TbGaTeO6 (P-31c)
functional: ML-DFT-r2SCAN
electronic permittivity: 3.67